Estimates, from a fitted model

# ML-estimated elastic stiffness c_44 [GPa]; ML-estimated characteristic Debye temperature [K]; ML-estimated thermal conductivity [W/(m K)]; ML-estimated volume per atom [Å³]; ML-estimated highest phonon frequency [cm-1]
Pd3Mn2S8: 23.3 257 4.47 18.92 432
Si3As3.2N0.8: 38.1 337 5.9 20.2 802
LiBrO3: 18.0 322 1.43 13.27 823
K5TcI6Cl3: 5.3 128 0.55 37.2 255
F5Si3: 6.4 264 3.68 16.97 768
Ir0.91Re0.09: 261 405 83 14.17 202
Mg3Al2Ge3O12: 86 665 4.30 9.87 913
Mg3AlRu2: 55 375 19.1 16.49 389
La0.92Ce0.08As: 30.5 261 1.84 28.8 192
MnGeTe3: 9.7 177 1.20 28.5 286
TbAuF6: 16.9 205 1.31 15.37 614
Hf0.75Y0.25O1.909: 87 470 2.41 12.04 787
MgMnCuF8: 35.8 398 2.53 11.94 664
Zn0.9As0.1: 33.1 277 29.6 16.11 223
K3TmZn3SF10: 24.3 338 1.37 15.54 594
Nb5Ni8: 85 392 27.2 13.44 266